All values below are estimates from a machine-learned model of what the named method would give, not calculations or measurements. Some random noise has been added.

With surrogate r2SCAN, the minimum segregation energy (interface minus semiconductor interior, at the most favourable site) for a substitutional As atom at an interface site in the Ca5Ge3/Ge(001) stack (remark: an idealized interface) is about -1.5 eV.
In the surrogate r2SCAN description of the F interstitial at an interface site in the Mo3Ga/Si(001) stack (remark: an idealized interface), the interfacial segregation energy is about -1.43 eV.
The interfacial dopant segregation energy obtained with surrogate r2SCAN for Mg occupying one Si site in the interfacial region of Cr/Si(001) (remark: an idealized interface) is -3.3 eV.
Based on surrogate r2SCAN, the solute segregation energy (energy with the dopant at its preferred interface site less that with it in the semiconductor) for one Ta atom in an interstitial position sitting between the Rh film and the Si(001) surface (remark: an idealized interface) is estimated at -2.4 eV.
Next is a single Ti interstitial at the buried interface of TaN-covered Si(111) (remark: an idealized interface), where surrogate r2SCAN puts the interfacial segregation energy at -1.8 eV.
Question: For substitutional Bi on the Si site in the interfacial region of MnSi (FeSi type)/SiGe(001) (remark: an idealized interface), what is the bulk-to-interface segregation energy in surrogate r2SCAN? Answer: about -0.5 eV.
Within the surrogate r2SCAN approximation, the segregation energy (energy change on moving the dopant from inside the semiconductor to its most stable interface site) for an interface between Ca and Si(111) containing a single Ag interstitial (remark: an idealized interface) takes the value -2.76 eV.
